{"formula": "Zr₃ScTa₈Ga₁₂Si₄", "sg": "P6₃/mmc", "xc": "ML-r2SCAN meta-GGA", "lightness in the CIE L*a*b* color space": 77.1}
{"formula": "Y₃Co₂Ge₄", "sg": "C2/m", "xc": "ML-r2SCAN meta-GGA", "visible transmittance T_vis at a film thickness of 10 nm [%]": 29.1}